Predictions of a model fitted to DFT (not first-principles results)

Crystal  Symmetry  Functional  Result
Sr3CaAu  Cm  ML-DFT (r2SCAN)  plasma frequency 2.07 eV
tetragonal Y2Si  I4/mcm  ML-DFT (r2SCAN)  plasma energy in r2SCAN 2.43 eV
Zr10RhSnSb4  I422  ML-DFT (r2SCAN)  plasma frequency 2.33 eV
hexagonal CuWIr6  P-6m2  ML-DFT (r2SCAN)  plasma frequency 4.67 eV
Y2Fe2Si2C  C2/m  ML-DFT (r2SCAN)  plasma frequency 1.76 eV
orthorhombic Hf3Te3SeS2  Ibam  ML-r2SCAN+rVV10  plasma frequency 0.83 eV
rhombohedral Na7MgMo2C2N4  R-3m  ML-DFT (r2SCAN)  plasma frequency 2.41 eV
cubic Ta6RhPt  Pm-3  ML-DFT (r2SCAN)  plasma frequency 3.29 eV
orthorhombic Lu3AlGa4TePb6  Cmm2  ML-DFT (r2SCAN)  plasma frequency 4.17 eV
cubic LaTi26Tc27  Pm-3m  ML-DFT (r2SCAN)  plasma frequency 5.93 eV
rhombohedral Mg2Ge2Te3  R-3m  ML-DFT (r2SCAN)  plasma energy in r2SCAN 1.33 eV
orthorhombic La6FeBe5  Cmmm  ML-DFT (r2SCAN)  plasma frequency 3.03 eV
tetragonal Zr4SnSi  I4/m  ML-DFT (r2SCAN)  plasma frequency 2.96 eV
monoclinic V2Sc4Ga3N3  C2/c  ML-DFT (r2SCAN)  plasma frequency 2.30 eV
rhombohedral Ag3Mg  R3  ML-DFT (r2SCAN)  plasma energy in r2SCAN 6.91 eV
orthorhombic SrCaTa2  Pmc21  ML-DFT (r2SCAN)  plasma frequency 2.32 eV